{"formula": "francium rubidium lanthanum fluoride (Fr₂RbLaF₆)", "sg": "P2₁/c", "xc": "ML-r2SCAN", "effective mass (holes) [mₑ]": 10.7}
{"formula": "potassium lead telluride (K₂PbTe₂)", "sg": "C2/c", "xc": "ML-r²SCAN+rVV10", "effective mass (holes) [mₑ]": 1.50}